Surrogate-model predictions

compound  method  remark  work of separation [J m⁻²]
orthorhombic BiInO3(100) covered by cubic Li(110)  ML-r2SCAN+rVV10  this method failed a lab check: work of separation  2.41